{"compound": "YPd3/CdSe (0001)", "method": "ML-r2SCAN", "interfacial energy per unit area (γ_int) [J/m²]": 0.04}
{"compound": "Lu3Si5/CdTe (001)", "method": "ML-r2SCAN", "interfacial energy per unit area (γ_int) [J/m²]": 0.09}
{"compound": "LaPd3 on AlN(000-1)", "method": "ML-r2SCAN", "interfacial energy per unit area (γ_int) [J/m²]": 1.65}
{"compound": "TaB on GaSb(110)", "method": "ML-r2SCAN", "interfacial energy per unit area (γ_int) [J/m²]": 1.84}